Rough figures, taken from calculations and perturbed at random

We ran approximate HSE06 on the nearest-neighbour configuration of an extra Li atom between lattice sites and the In_Hf substitutional defect in monoclinic HfO2 in P21/c and found that its binding energy (positive if they attract) (In_Hf(-1) + Li_i(+1) → In_Hf–Li_i(0)) is 0.11 eV.
We ran approximate HSE06 on a Cu_i interstitial beside a La_Al substitution in alpha-Al2O3 in R-3c and found that its charge-conserving binding energy for La_Al(0) + Cu_i(+1) → La_Al–Cu_i(+1) is -0.12 eV.
When a nearest-neighbor pair of a V_O vacancy and Ge in place of one Zr atom in monoclinic ZrO2 in P21/c is calculated with approximate HSE06, the reaction energy gain for Ge_Zr(-2) + v_O(+1) → Ge_Zr–v_O(-1) is 1.69 eV.